# Output of a DFT surrogate for possibly hypothetical materials (not simulated directly)

At the ML-r2SCAN level, NbO(PO4) in Pna21 shows an elastic shear modulus of 51 GPa. According to ML-r2SCAN+rVV10, Ba2CaGe2O7 in P1 has a bulk elastic modulus of 72 GPa. According to ML-r2SCAN+D3, amorphous As48Se52 (remark: a learned potential made the glass) has an energy of formation of 0.0 eV/atom. At the ML-r2SCAN+rVV10 with HSE06 band edges level, P63mc InN(11-20) on R-3m KErTe2(10-14) (remark: 4f levels left out) shows a valence band offset of the film with respect to the substrate of -0.9 eV. According to ML-r2SCAN, MgGe2O5 in C2/c has an electron effective mass of 0.3 mₑ. According to ML-r2SCAN with hybrid band edges, amorphous Dy0.9Sc0.1O1.5 deposited on 4H-SiC (remark: a learned potential made the glass; this method failed a lab check; 4f levels left out) has a conduction band offset (CBO, barrier for electrons) of -0.2 eV. According to ML-r2SCAN, Ca3La2Ge5 in Cmcm has an elastic shear modulus of 40 GPa. According to ML-r2SCAN, LaTaGe2 in Amm2 has a Drude plasma frequency of 2.9 eV. At the ML-r2SCAN level, Li4TlBiO6 in P2/c shows a formation energy of -1.5 eV/atom. At the ML-r2SCAN+U level, Fe2BrCl3F2 in Pmn2_1 shows an electron effective mass of 11 mₑ. According to ML-RPBE, the (010) facet of Cr5TaC5 in C2/m has a DFT (RPBE) adsorption energy for H* of -0.4 eV. At the ML-r2SCAN level, Na2MgZr2MnS7 in C2/c shows an effective hole mass of 3 mₑ.